Estimated by a model fitted to DFT

Fm-3m Ca(110) on Fm-3m K2PtCl6(110) by ML-r2SCAN+rVV10 (remark: this method failed a lab check: work of separation) -> work of separation 2.88 J/m²
Pmmn Cu3Sn(100) on P63/mmc Nb2GaC(0001) by ML-r2SCAN+rVV10 -> work of separation 3.79 J/m²
film of Pm-3m TiTc(110) on P3_221 SiO2(10-10) by ML-r2SCAN+rVV10 (remark: this method failed a lab check: work of separation) -> work of separation 3.29 J/m²
film of P6_3/mmc Ti2GaC(0001) on C2/m Ga4GeO8(20-1) by ML-r2SCAN+rVV10 (remark: this method failed a lab check: work of separation) -> work of separation 3.03 J/m²
Fm-3m Al(110) on Cmcm HfSi2(010) by ML-r2SCAN+rVV10 -> work of separation 2.52 J/m²
Ni(001) on MgB-terminated MgB2(10−14) (aluminium diboride type) by ML-r2SCAN+rVV10 (remark: this method has passed no lab check, and failed one on pairs that react) -> work of separation 3.67 J/m²
film of P-3m1 Ta2C(10-10) on I4/mmm TiAl3(101) by ML-r2SCAN+rVV10 -> work of separation 5.41 J/m²
film of P4/nmm LaSF(001) on I4/mmm Ca4As2O(001) by ML-r2SCAN+rVV10 -> work of separation 0.49 J/m²
film of R-3m AgScO2(0001) on Pnma SrZnO2(100) by ML-r2SCAN+rVV10 -> work of separation 1.99 J/m²
P-3m1 HfS2(0001) on Fm-3m LiCl(100) by ML-r2SCAN+rVV10 -> work of separation 0.23 J/m²
film of Fm-3m YP(100) on Pmc2_1 ScAlN2(110) [wurtzite (10-10)] by ML-r2SCAN+rVV10 (remark: this method failed a lab check: work of separation) -> work of separation 1.18 J/m²
Pnma CaTiO3(100) on Pmn21 Te2SO7(010) by ML-r2SCAN+rVV10 -> work of separation 0.24 J/m²